Properties predicted by machine learning for known or invented materials (not first-principles results)

We ran ML-r²SCAN on V₅Si₄ (P4₁2₁2) and found that its vibrational free energy at 1000 K is -247 meV/atom.